Estimates for ideal, clean interfaces

Q: What does ML-r2SCAN+rVV10 give for TiB2(10-12) covered by TaP(101)?
A: The work of separation is 3.25 J/m².

Task: estimate the ML-r2SCAN+rVV10 result for Au(100) covered by CoSn(10-10).
Answer: work of separation 2.56 J/m²

Task: estimate the ML-r2SCAN+rVV10 result for Fm-3m Cu(100) on Pmn21 Ag3PSe4(110) (remark: this method failed a lab check: work of separation).
Answer: work of separation 1.58 J/m²

Q: What does ML-r2SCAN+rVV10 give for Pd(110) covered by Ti5Si3(10-11)?
A: The work of separation is 4.99 J/m².

Task: estimate the ML-r2SCAN+rVV10 result for Pnma TiB(101) on Pmn21 AgCu2PS4(010) (remark: this method failed a lab check: work of separation).
Answer: work of separation 3.31 J/m²

Task: estimate the ML-r2SCAN+rVV10 result for R-3 Mo3Te4(10-11) on I-42m V3S(101).
Answer: work of separation 2.1 J/m²

Q: What does ML-r2SCAN+rVV10 give for BaSe(100) covered by LaBi(100) (remark: this method failed a lab check: work of separation)?
A: The work of separation is 0.96 J/m².

Q: What does ML-r2SCAN+rVV10 give for P6/mmm NbAu2(11-20) on Fm-3m Fe3Al(100)?
A: The work of separation is 3.77 J/m².

Task: estimate the ML-r2SCAN+rVV10 result for Ni3Si(111) covered by YH2(111).
Answer: work of separation 2.51 J/m²

Task: estimate the ML-r2SCAN+rVV10 result for Na(110) on top of Ta2O5(111) (remark: this method failed a lab check: a work of adhesion's change between two substrates).
Answer: work of separation 1 J/m²

Task: estimate the ML-r2SCAN+rVV10 result for ZnV2O6(10-1) covered by SrO(100).
Answer: work of separation 0.64 J/m²

Task: estimate the ML-r2SCAN+rVV10 result for RbYS2(10-14) covered by HoHg(111) (remark: this method failed a lab check: work of separation).
Answer: work of separation 1.08 J/m²

Task: estimate the ML-r2SCAN+rVV10 result for Ba2PdF6(100) covered by MgGeAs2(001).
Answer: work of separation 1.33 J/m²

Task: estimate the ML-r2SCAN+rVV10 result for P6322 Ni3N(11-21) on Pnma Ni2Si(001).
Answer: work of separation 3.88 J/m²

Task: estimate the ML-r2SCAN+rVV10 result for P3121 Te(10-10) on Cmc21 Al4CO4(010).
Answer: work of separation 0.37 J/m²

Q: What does ML-r2SCAN+rVV10 give for MoC(11-20) covered by LiGa(111)?
A: The work of separation is 2.33 J/m².